orthorhombic AgP3O9 [C222_1] was studied in ML-r2SCAN (remark: without LO-TO splitting), where its top optical phonon equals 1243 cm-1.

TlAgS [Pnma] was studied in ML-r2SCAN (remark: without LO-TO splitting), where its top optical phonon equals 246 cm-1.

monoclinic Mn5Nb3Ga3W3O26 [Cc] was studied in ML-r²SCAN+U (remark: without LO-TO splitting), where its top optical phonon equals 896 cm-1.

Within ML-r2SCAN, cubic PtN10 [Im-3] (remark: without LO-TO splitting) is found to have a top optical phonon of 2521 cm-1.

Within ML-r²SCAN+rVV10, Mn3Cr3S8 [P-62m] (remark: without LO-TO splitting) is found to have a top optical phonon of 371 cm-1.

monoclinic CaSr2Sb2 [P2/m] was studied in ML-r²SCAN+rVV10 (remark: without LO-TO splitting), where its top optical phonon equals 197 cm-1.

tetragonal Ba2MgTe2F2 [P-4m2] was studied in ML-r²SCAN+rVV10 (remark: without LO-TO splitting), where its top optical phonon equals 310 cm-1.

Ca8La8Hf3Mg4Ti9O48 [P1] was studied in ML-r2SCAN (remark: without LO-TO splitting), where its top optical phonon equals 793 cm-1.

orthorhombic SrTeSe3 [Pnma] was studied in ML-r²SCAN+rVV10 (remark: without LO-TO splitting), where its top optical phonon equals 225 cm-1.

NiSbTe [P213] was studied in ML-r2SCAN (remark: without LO-TO splitting), where its top optical phonon equals 200 cm-1.

cubic GeBr2 [Pa-3] was studied in ML-r2SCAN (remark: without LO-TO splitting), where its top optical phonon equals 191 cm-1.

Within ML-r2SCAN, monoclinic CaAl2AsO8 [P2/m] (remark: without LO-TO splitting) is found to have a top optical phonon of 954 cm-1.

orthorhombic La3TiO6 [Cmc2_1] was studied in ML-r2SCAN (remark: without LO-TO splitting), where its top optical phonon equals 618 cm-1.

tetragonal Ac8Pd9Se12 [I-42d] was studied in ML-r²SCANh (remark: without LO-TO splitting), where its top optical phonon equals 209 cm-1.

Within ML-r2SCAN, Sc2Se2S [C2/m] (remark: without LO-TO splitting) is found to have a top optical phonon of 331 cm-1.

Within ML-r2SCAN, rhombohedral K7As(SO4)6 [R-3] (remark: without LO-TO splitting) is found to have a top optical phonon of 1277 cm-1.

tetragonal Ba2Sr4Np2Si2NiO17 [P-42_1m] was studied in ML-r2SCAN (remark: without LO-TO splitting), where its top optical phonon equals 932 cm-1.

Within ML-r2SCAN, HfTiGe3 [P63/mmc] (remark: without LO-TO splitting) is found to have a top optical phonon of 302 cm-1.

Within ML-r2SCAN, tetragonal Gd4W4O11 [P4_2/n] (remark: without LO-TO splitting) is found to have a top optical phonon of 713 cm-1.

hexagonal TiMnP [P-62m] was studied in ML-r2SCAN (remark: without LO-TO splitting), where its top optical phonon equals 415 cm-1.

orthorhombic RaCaTe2Ir2O12 [Cmm2] was studied in ML-r2SCAN (remark: without LO-TO splitting), where its top optical phonon equals 750 cm-1.

orthorhombic ZnAs4WO10 [Pna2_1] was studied in ML-r²SCAN+U (remark: without LO-TO splitting), where its top optical phonon equals 962 cm-1.

monoclinic TlCd2I5 [C2/c] was studied in ML-r²SCAN+rVV10 (remark: without LO-TO splitting), where its top optical phonon equals 159 cm-1.

monoclinic AlCu3I5Br [Pm] was studied in ML-r2SCAN (remark: without LO-TO splitting), where its top optical phonon equals 346 cm-1.